Rough figures, taken from calculations and perturbed at random

approximate HSE06 gives zinc diffusing interstitially in wurtzite BeO (space group P63mc) (net charge 0) an Em in the (0 0 1) plane of 1.19 eV.

approximate r2SCAN predicts that Sn migration by the interstitial mechanism in Cu2O (space group Pn-3m) (cuprite, charge +2) has a migration barrier in all three dimensions of 0.37 eV.

approximate r2SCAN predicts that As migration by the interstitial mechanism in In2O3 (space group Ia-3) (bixbyite, charge +3) has a migration barrier in all three dimensions of 1.52 eV.

approximate r2SCAN gives Cu migration by the interstitial mechanism in HfO2 (space group P21/c) (monoclinic, charge +1) an Em in the (1 0 0) plane of 2.13 eV.